a-Sn26.2Ga3.3W3.3O67.2 by ML-r2SCAN+rVV10 (remark: a learned potential made the glass) -> mass density 6.49 g cm⁻³
GaBeBaF7 [R3] by ML-r2SCAN and HSE06 -> static ε_r 7.8
Ti3Si in contact with a-SiO2 by ML-r²SCAN (remark: a learned potential made the glass) -> unrelaxed W_sep 2.31 J m⁻²
BiTe [P-3m1], Bi and Te on each other's sites, charge: 0 by ML-r2SCAN+rVV10 -> energy required to interchange two atoms on nearby lattice sites 0.11 eV
K3NaZn2Sn2 [Pm] by ML-r²SCAN -> conduction-band effective mass 0.70 m0
amorphous gallium-arsenic-sulfur (6 at.% Ga, 24 at.% As and 70 at.% S) by ML-HSE06 (remark: a learned potential made the glass) -> estimated E_g excluding tail states 2.53 eV
SnZnGdAgSe4 [I-4] by ML-r²SCAN -> B_0 50.1 GPa
SnPO3 [R-3c] by ML-r2SCAN+rVV10 -> shear elastic modulus 17.1 GPa
Ta(110)/Ta2O5(100) stack by ML-r2SCAN+rVV10 with HSE06 band edges -> Schottky barrier to the conduction band 0.91 eV
Zn9SnHg3As4Rh6 [C2/m] by ML-r²SCAN -> room-temperature resistivity 45.2 μΩ·cm
amorphous In53Si47 oxide by ML-r2SCAN+rVV10 (remark: a learned potential made the glass) -> ΔE_f -2.36 eV/atom
Mn [Fm-3m], Mn migration by the vacancy mechanism, path: the easiest by ML-r2SCAN on a learned potential's paths -> E_m 0.70 eV